Surrogate-model predictions

wurtzite GaN in P63mc, As on Ga's site next to S on N's site by ML-estimated hybrid DFT (HSE06) (remark: shallow levels aren't counted) -> charge-state transition level (3+/+) referenced to the VBM 1.58 eV
HfO2 in Pca21, La on Hf's site next to a vacancy of Hf by ML-hybrid DFT (HSE06) (remark: shallow levels aren't counted) -> charge-state transition level (-/2-) referenced to the VBM 1.97 eV
alpha-quartz SiO2 in P3_221, complex formed by a Sr substitutional on Si and a Ge substitutional on Si by ML-predicted hybrid DFT (HSE06) (remark: shallow levels aren't counted) -> charge-state transition level (+/0) referenced to the VBM 1.25 eV
h-BN in P63/mmc, P on B's site next to interstitial H by ML-estimated hybrid DFT (HSE06) (remark: shallow levels aren't counted) -> charge-state transition level (+/-) referenced to the VBM 4.57 eV
wurtzite AlN in P63mc, Fe on Al's site next to Ge on Al's site by ML-estimated hybrid DFT (HSE06) (remark: shallow levels aren't counted) -> charge-state transition level (0/2-) referenced to the VBM 5.11 eV
bixbyite In2O3, complex formed by a Si substitutional on In and a Ca substitutional on In by ML-hybrid DFT (HSE06) (remark: shallow levels aren't counted) -> charge-state transition level (+/0) referenced to the VBM 0.7 eV
cubic InP in F-43m, complex formed by interstitial H and a Ga substitutional on P by ML-estimated hybrid DFT (HSE06) (remark: shallow levels aren't counted) -> charge-state transition level (0/-) referenced to the VBM 0.76 eV
monoclinic Ga2O3, complex formed by a Ga-site vacancy and a Ga-site vacancy by surrogate hybrid DFT (HSE06) (remark: shallow levels aren't counted) -> charge-state transition level (2-/3-) referenced to the VBM 2.48 eV
wurtzite ZnO in P63mc, Sc on Zn's site next to a vacancy of O by ML-predicted hybrid DFT (HSE06) (remark: shallow levels aren't counted) -> charge-state transition level (3+/+) referenced to the VBM 1.19 eV
3C-SiC, complex formed by a Pt substitutional on Si and an Au substitutional on Si by ML-predicted hybrid DFT (HSE06) (remark: shallow levels aren't counted) -> charge-state transition level (0/-) referenced to the VBM 0.87 eV
α-Al2O3 in R-3c, complex formed by interstitial N and a Be substitutional on Al by surrogate hybrid DFT (HSE06) (remark: shallow levels aren't counted) -> charge-state transition level (0/-) referenced to the VBM 3.63 eV
monoclinic ZrO2, complex formed by a Ti substitutional on Zr and a Nb substitutional on Zr by surrogate hybrid DFT (HSE06) (remark: shallow levels aren't counted) -> charge-state transition level (0/-) referenced to the VBM 4 eV